The numbers that follow are not calculations or measurements: all are machine-learned estimates of what the specified method would give. Some random noise has been added.

The surrogate HSE06 neutral-pair binding energy for a pair of adjacent defects in SiGe, ordered as zinc blende (the real alloy is random) comprising the Li_Ge substitutional defect and one Nb atom in place of a host Si atom is 3.2 eV.
Within surrogate HSE06, the pair stabilization energy (energy saved by combining two neutral defects into a neutral complex) for the nearest-neighbour configuration of the Mg_Si substitutional defect and Fe on the Si sublattice in Si3N4 comes to 1.3 eV.
With the surrogate HSE06 functional, the pair binding energy (neutral charge states, negative if unbound) for the first-neighbour pair formed by a single N vacancy and Pt on the Al sublattice in AlN (P63mc) works out to 3.60 eV.
Estimated binding energy (energy released when two neutral defects form a neutral pair) for the Bi_C substitutional defect immediately neighbouring interstitial Nb in SiC (F-43m) (surrogate HSE06): 0.44 eV.
The best-site segregation energy (interface minus semiconductor interior) for the Al-on-Ge substitution at the plane of contact between NiSi2 and Ge(001) (remark: an idealized interface), according to surrogate r2SCAN, is about -0.8 eV.
Estimated segregation energy (energy change on moving the dopant from inside the semiconductor to its most stable interface site) for an interstitial Au atom at the interface of SiGe3(001) with an overlayer of amorphous Y0.9Hf0.1O1.55 (remark: an idealized interface; a learned potential made the glass) (surrogate r2SCAN): -2.1 eV.
Within the surrogate HSE06 approximation, the binding energy (energy released when two neutral defects form a neutral pair) for a pair of adjacent defects in ZnSe (F-43m) comprising one Fe atom in place of a host Zn atom and the Ag_i defect takes the value 1.0 eV.
Our surrogate r2SCAN estimate of the interfacial dopant segregation energy for Mg substituting for Si at the interface between amorphous Sc0.6La0.4O1.5 and Si(001) (remark: an idealized interface; a learned potential made the glass) is -1.10 eV.
At the surrogate r2SCAN level, the segregation energy for substitutional Se at an interface site in the SrSi/Si(110) stack (remark: an idealized interface) is -2.8 eV.
We consider a complex of an adsorbed W atom and one Mo atom adsorbed on the sheet at nearest-neighbour separation in monolayer WS2, for which the surrogate HSE06 pair binding energy (neutral charge states, negative if unbound) is about 1.9 eV.
Turning to In substituting for Ge with one Li atom in place of a host Ge atom as its nearest neighbour in SiGe, the surrogate HSE06 defect binding energy (pair and separate parts all uncharged, positive means bound) amounts to about 1.56 eV.
According to surrogate r2SCAN, the minimum segregation energy (interface minus semiconductor interior, at the most favourable site) for Se at a site normally held by Si at the interface of SiGe(110) with an overlayer of Ba (bcc) (remark: an idealized interface) equals about -3.17 eV.
For a system consisting of SnO containing the Br_O substitutional defect and the B_Sn substitutional defect as nearest neighbours (remark: all defects neutral), the surrogate HSE06 pairwise binding energy is 1.0 eV.
